# ML estimates for known or invented materials (not simulated directly)

We ran ML-r2SCAN meta-GGA on NbEuZn2O6 (space group C2/c, No. 15) (T/K = 300) and found that its frequency below which heat is carried (90%) is 136 cm-1.
When Ca3V2Ge2Mo4O7 (space group R3m, No. 160) (T/K = 300) is calculated with ML-r2SCAN meta-GGA, the frequency below which heat is carried (90%) is 178 cm-1.
We ran ML-r2SCAN meta-GGA on ZnP2O6 (zinc metaphosphate) (space group P4_2/mnm, No. 136) (T/K = 300) and found that its frequency below which heat is carried (90%) is 346 cm-1.
When HfTiO4 (hafnium titanate) (space group P-1, No. 2) (T/K = 300) is calculated with ML-r2SCAN meta-GGA, the frequency below which heat is carried (90%) is 264 cm-1.
When Ni4CaO5 (space group C2/m, No. 12) (T/K = 300) is calculated with ML-r2SCAN+U, the frequency below which heat is carried (90%) is 224 cm-1.
We ran ML-r2SCAN+rVV10 on Ba3Ni3Ge2O2 (space group Pna21) (at 300 K) and found that its frequency below which heat is carried (90%) is 123 cm-1.
When Hf3K2OF12 (space group R-3m, No. 166) (T/K = 300) is calculated with ML-r2SCAN meta-GGA, the frequency below which heat is carried (90%) is 168 cm-1.
When WTa2O8 (space group Cmm2, No. 35) (T/K = 300) is calculated with ML-r2SCAN meta-GGA, the frequency below which heat is carried (90%) is 237 cm-1.
When Bi2In32GdCs3As32 (space group I-42m, No. 121) (T/K = 300) is calculated with ML-r2SCAN+rVV10, the frequency below which heat is carried (90%) is 73.7 cm-1.
We ran ML-r2SCAN+rVV10 on HgGaPaLiNaCl10 (space group P-1, No. 2) (T/K = 300) and found that its frequency below which heat is carried (90%) is 114 cm-1.
We ran ML-r2SCAN+rVV10 on Mg5Te4Se (space group R3m, No. 160) (T/K = 300) and found that its frequency below which heat is carried (90%) is 76 cm-1.
We ran ML-r2SCAN meta-GGA on MgCa2As2 (space group Cmc2_1, No. 36) (T/K = 300) and found that its frequency below which heat is carried (90%) is 137 cm-1.
We ran ML-r2SCAN+U on NdNiSO7H3 (space group Pnma, No. 62) (T/K = 300) and found that its frequency below which heat is carried (90%) is 176 cm-1.
When ZnAl2GeAs4 (space group P-42m) (at 300 K) is calculated with ML-r2SCAN meta-GGA, the frequency below which heat is carried (90%) is 113 cm-1.
We ran ML-r2SCAN meta-GGA on Mn3(PO4)2 (manganese(II) phosphate) (space group P-1, No. 2) (T/K = 300) and found that its frequency below which heat is carried (90%) is 253 cm-1.
When AlLuAs2 (space group R3m, No. 160) (T/K = 300) is calculated with ML-r2SCAN+rVV10, the frequency below which heat is carried (90%) is 113 cm-1.
When PtReBaO6 (space group P312, No. 149) (T/K = 300) is calculated with ML-r2SCAN meta-GGA, the frequency below which heat is carried (90%) is 151 cm-1.
We ran ML-r2SCAN+rVV10 on Mn2BaSb2 (space group I4/mmm, No. 139) (T/K = 300) and found that its frequency below which heat is carried (90%) is 104 cm-1.
We ran ML-r2SCAN+U on Ni4BaO5 (space group Immm, No. 71) (T/K = 300) and found that its frequency below which heat is carried (90%) is 257 cm-1.
We ran ML-r2SCAN meta-GGA on LiInS2 (space group R-3m) (at 300 K) and found that its frequency below which heat is carried (90%) is 179 cm-1.
We ran ML-r2SCAN meta-GGA on Cd8Si7Ag14Hg2Se31 (space group P-1, No. 2) (T/K = 300) and found that its frequency below which heat is carried (90%) is 79 cm-1.
We ran ML-r2SCAN meta-GGA on SnGa4O4 (space group P-1, No. 2) (T/K = 300) and found that its frequency below which heat is carried (90%) is 128 cm-1.
When stannite-type CdCu2GeTe4 (T/K = 300) is calculated with ML-r2SCAN+rVV10, the frequency below which heat is carried (90%) is 71.5 cm-1.
When HgAs4O7 (space group Pmn2_1, No. 31) (T/K = 300) is calculated with ML-r2SCAN meta-GGA, the frequency below which heat is carried (90%) is 334 cm-1.